Output of a DFT surrogate

Pm-3m ZrRh3(111) on Pm-3m ThRh3(111)
functional: ML-r²SCAN+rVV10
remark: this method failed a lab check
work of separation: 4.7 J/m²

Fm-3m SrCl2(110) on Fm-3m GeTe(110)
functional: ML-r²SCAN+rVV10
remark: this method failed a lab check
work of separation: 0.3 J/m²

rhombohedral PdCoO₂ (0001)/trigonal La₂O₂S (011̄1) interface
functional: ML-r²SCAN+rVV10
remark: this method failed a lab check
work of separation: 2.0 J/m²

P-3m1 Co2AlSi2(0001) on P63/mmc CaIn2P2(0001)
functional: ML-r²SCAN+rVV10
remark: this method failed a lab check
work of separation: 2.0 J/m²